Values estimated by a neural network for real and hypothetical materials

When FeCo3Pb2 (Pmc21) is calculated with ML-r2SCAN, the shear modulus G is 24.6 GPa.